A fitted model's guesses for materials that may not exist

GaInO3 (R3m) by ML-r2SCAN => optical dielectric constant 4.1
lanthanum(III) telluride (La2Te3) (R-3) by ML-r2SCAN+rVV10 => bulk modulus B 33 GPa
stack with a mixed oxide of calcium (75%) and actinium (25%) between amorphous SiO2 and amorphous HfO2 by ML-r2SCAN (remark: a learned potential made the glass; this method failed a lab check; the HfO2 is largely crystalline) => ΔVt -0.83 V
cadmium telluride (CdTe) (Pnma), Te vacancy hopping, ion charge: -2, path: the easiest by ML-r2SCAN+rVV10 on a learned potential's paths => diffusion barrier 0.9 eV
Zn2CdMgS4 (102) (I-42m) by ML-r2SCAN => surface formation energy 0.6 J/m²
BiSb3S6 (P21/m), (10-2) surface, from the bulk band edges by ML-r2SCAN+rVV10 => ionization potential 5.6 eV
diamond(001) covered by IrSi by ML-r2SCAN => specific interfacial energy 4.0 J/m²
SrAs2O6 (P4_2/mnm) by ML-r2SCAN => electron effective mass m* 0.3 m₀
amorphous SiZrAlSrOx (Si:Zr:Al:Sr = 44:39:9:8) by ML-r2SCAN (remark: a learned potential made the glass) => total dielectric constant (electronic + ionic) 10
film of tetragonal BiOI(001) on hexagonal Li3P(0001) by ML-r2SCAN+rVV10 (remark: this method failed a lab check) => work of separation (WoS) 0.3 J/m²
AlAuW (210) (F-43m) by ML-r2SCAN => work function 4.6 eV
GdKTe2 (R-3m) by ML-HSE06 => optical dielectric constant 5.9
Sn3Pd12Mo (101) (P4/mmm) by ML-r2SCAN => surface formation energy 1.6 J/m²
InGa2TiHf (Amm2), Ga vacancy hopping, path: the easiest by ML-r2SCAN on a learned potential's paths => diffusion barrier 0.7 eV
garnet-type In2Ca3Si3O12, point defect P_{Si}, under the most favorable growth conditions for the defect by ML-r2SCAN with HSE06 band edges (remark: further charges may be stable) => ΔHf (EF = E_VBM + Eg/2) -0.5 eV
PtNiF6 (01-12) (R-3) by ML-r2SCAN => ionization potential 8.6 eV